CaDy2S4 [I-42d, #122] by ML-hybrid DFT (HSE06) -> static dielectric constant κ 20.5